These calculated values have been blurred a little, so none is exact

With approximate HSE06, we obtain for Hf on In's site next to Sn on In's site in bixbyite In2O3 a binding energy (positive if they attract) (Hf_In(+1) + Sn_In(+1) → Hf_In–Sn_In(+2)) of -0.24 eV.

With approximate HSE06, we obtain for the 1NN complex of the F_O substitutional defect with P at a site normally held by Si in hafnon, HfSiO4 a transition level above valence band (+2/0) of 3.49 eV.

With approximate HSE06, we obtain for interstitial N beside C on the Si site in silicon a binding energy (positive if they attract) (C_Si(0) + N_i(+1) → C_Si–N_i(+1)) of 0.81 eV.

With approximate HSE06, we obtain for F on O's site next to a vacancy of Hf in monoclinic HfO2 (P21/c) (remark: the host may rearrange around F_O–v_Hf(+2); a lower state of F_O–v_Hf(+2) may be missing; v_Hf(+1) can rearrange into a lower defect; the host may rearrange around v_Hf(+1); a lower state of v_Hf(+1) may be missing) a complex binding energy for total charge +2 of 0.14 eV.

With approximate HSE06, we obtain for Ca on Al's site next to Ge on Al's site in corundum (Al2O3) a neutral binding energy of 5.31 eV.

With approximate r2SCAN, we obtain for interstitial Fe diffusion in YF3 (Pnma) (orthorhombic, charge +3, unpaired electrons: 5) a rate-limiting migration barrier (along [0 1 0]) of 1.57 eV.

With approximate HSE06, we obtain for Zn replacing a Ga atom paired with a Ga vacancy in zinc-blende GaAs (remark: Zn_Ga–v_Ga can rearrange into a lower defect; v_Ga can rearrange into a lower defect) an energy lowering upon pairing, Zn_Ga(-1) + v_Ga(-3) → Zn_Ga–v_Ga(-4) of -0.37 eV.

With approximate HSE06, we obtain for the C_Si-C_Si pair in β-Si3N4 a Fermi-level-dependent binding energy at mid-gap of -0.16 eV.

With approximate HSE06, we obtain for C on B's site next to N on B's site in h-BN a transition level above valence band (+1/0) of 2.64 eV.

With approximate HSE06, we obtain for a Si vacancy beside F in place of one C atom in 4H-SiC (remark: v_Si can rearrange into a lower defect) a binding energy (positive if they attract) (between neutral defects) of 6.12 eV.

Calculations on the Mg_Ga-Mg_Ga complex in zinc-blende GaP with approximate HSE06 yield a binding energy (positive if they attract) (Mg_Ga(-1) + Mg_Ga(-1) + h⁺ → Mg_Ga–Mg_Ga(-1)) of 0.01 eV.

Calculations on As on N's site next to C on N's site in wurtzite GaN (P63mc) with approximate HSE06 yield a +3/+2 level relative to the VBM of 0 eV.

Calculations on Al-site In with an adjacent Al vacancy in charge state -3 in wurtzite AlN with approximate r2SCAN yield a hopping barrier for long-range diffusion (within the (0 0 1) plane) of 3.13 eV.

Calculations on a nearest-neighbor pair of the magnesium vacancy and boron substituting for magnesium in rock-salt MgO with approximate HSE06 yield a ε(+1/0) − E_V of -0.05 eV.

Calculations on a single C atom replacing O and S on the O sublattice side by side in β-Ga2O3 with approximate HSE06 (remark: C_O–S_O(+6) may not be converged; C_O–S_O(+4) may not be converged; the host may rearrange around C_O–S_O(+4); the host may rearrange around C_O–S_O(+6)) yield an energy of the +6/+4 transition above the valence band top of 1.63 eV.

Calculations on a missing In atom beside Mg in place of one Zn atom in crystalline InGaZnO4, with Ga and Zn ordered in rows with approximate HSE06 (remark: Mg_Zn–v_In(-3) can rearrange into a lower defect; Mg_Zn–v_In can rearrange into a lower defect) yield an association energy for Mg_Zn(0) + v_In(-3) → Mg_Zn–v_In(-3) of -0.04 eV.

Calculations on the As-on-Te substitution directly beside the Ag-on-Cd substitution in zinc-blende CdTe (F-43m) with approximate HSE06 (remark: the host may rearrange around Ag_Cd–As_Te(0)) yield a 0/-1 charge-state transition energy above the VBM of 0.41 eV.

With approximate HSE06, we obtain for the +2 state of vacancy-mediated O_S (V_S partner) in zinc-blende ZnS a migration barrier (in all three dimensions) of 1.69 eV.

With approximate HSE06, we obtain for a complex of Si on the Sc site and a Si_Sc substitution in C-type Sc2O3 a charge-conserving binding energy for Si_Sc(+1) + Si_Sc(+1) + h⁺ → Si_Sc–Si_Sc(+3) of 0.41 eV.

With approximate HSE06, we obtain for Hf on Si's site next to interstitial F in α-quartz SiO2 (remark: the host may rearrange around Hf_Si–F_i(0); Hf_Si–F_i can rearrange into a lower defect; F_i can rearrange into a lower defect) a binding energy for Hf_Si(0) + F_i(0) → Hf_Si–F_i(0) of 1.07 eV.

With approximate HSE06, we obtain for the W vacancy next to substitutional Mo on the W site in 2H-WS2 (P63/mmc) a Fermi-level-dependent binding energy at the valence band's top of -0.04 eV.

With approximate HSE06, we obtain for substitutional Sr on the Hf site directly beside Sr occupying one Hf site in HfZrO4 (Pc) (an ordered alloy) (remark: Sr_Hf–Sr_Hf(-4) can rearrange into a lower defect) a pair binding energy for a Fermi level at the conduction band's bottom of -0.47 eV.

Calculations on interstitial H as a nearest neighbour of the O vacancy in zincite (ZnO) with approximate HSE06 (remark: the atom fills the vacancy) yield a binding energy in the neutral charge state of 1.04 eV.

With approximate HSE06, we obtain for substitutional As on the C site paired with substitutional O on the C site at nearest-neighbour distance in cubic diamond (C) (remark: As_C–O_C(-1) is lower with its parts further apart) a reaction energy gain for As_C(0) + O_C(-1) → As_C–O_C(-1) of 5.37 eV.

Calculations on the Al_La-F_O complex in A-type La2O3 with approximate HSE06 (remark: a level of Al_La–F_O(-1) may be missing) yield a 0/-1 transition level relative to the CBM (downward) of -0.29 eV.

With approximate HSE06, we obtain for C on O's site next to Mg on Zr's site in monoclinic ZrO2 (P21/c) (remark: the host may rearrange around C_O–Mg_Zr(+6); C_O–Mg_Zr(+6) may not be converged) a E(+6/+4) − E_VBM of 0.46 eV.

With approximate HSE06, we obtain for the Hf_Y-Zr_Y pair in cubic Y2O3 (Ia-3) a E(+1/0) − E_VBM of 4.35 eV.

Calculations on Cl on Se's site next to Ta on W's site in 2H-WSe2 with approximate HSE06 yield a pair binding energy (Cl_Se(+1) + Ta_W(-1) → Cl_Se–Ta_W(0)) of 0.97 eV.

With approximate r2SCAN, we obtain for Ag migration by the vacancy mechanism in Co (P63/mmc) (hcp, on Co's site, paired with a vacancy of Co) a migration energy (within the (0 0 1) plane) of 1.29 eV.

With approximate HSE06, we obtain for the -5 state of Y_Ti–V_Ti pair in TiO2 (I41/amd) (anatase) (remark: The guest and the vacancy have formal charges of one sign, so they may repel, and be kept together only by the definition) a migration barrier (along [0 1 0]) of 2.51 eV.

Calculations on vacancy-assisted Pd on Ru sites (with V_Ru) in hcp Ru with approximate r2SCAN yield a migration barrier (in all three dimensions) of 2.52 eV.